These calculated values have been blurred a little, so none is exact.

In the case of Zr hopping between interstitial positions in monoclinic hafnium oxide (net charge +4), the upper bound on the migration barrier in the (0 1 0) plane from approximate r²SCAN is 2.4 eV.
Property: Eb (Fermi level at the valence band maximum, isolated defects minus complex); system: a pair made of a C-for-O substitution and a Ga-for-Al substitution in alpha-alumina (remark: C_O–Ga_Al(+6) may not be converged; C_O(+6) may not be converged); approximate HSE value: about -0.21 eV.
For a pair made of a Sn-for-Hf substitution and a Sn-for-Hf substitution in monoclinic hafnium oxide (No. 14), the approximate r²SCAN energy of the lowest-lying structure found with net charge 0 and pair distance 4.54 Å, referenced to the closest pair is 0.09 eV.
Our approximate r²SCAN+rVV10 with HSE06 band edges estimate of the Ec(BiOCl) - Ec(SnS2) for the BiOCl/SnS2 vdW heterojunction is about 0.53 eV.
Applied to a pair made of a Ca-for-Al substitution and a Zr-for-Al substitution in aluminum nitride, approximate HSE gives the (0/−) CTL below the CBM as 0.6 eV.
The approximate r²SCAN data give the Eb (solute–vacancy, positive = attractive) for vacancy-assisted diffusion of substitutional Co on W sites in tungsten as about 0.1 eV.
The value we adopt for the approximate HSE06 with spin–orbit coupling Ev(AlAs0.75P0.25) - Ev(GaAs) of the AlAs1−xPx (x = 0.25)/GaAs interface (substrate: GaAs(001)) is about -0.74 eV.
